TiHf/a-HfO2 by ML-r2SCAN (remark: a learned potential made the glass) → unrelaxed work of separation 4.12 J m⁻²
BiIn/a-Al2O3 by ML-r2SCAN (remark: a learned potential made the glass) → unrelaxed work of separation 0.40 J m⁻²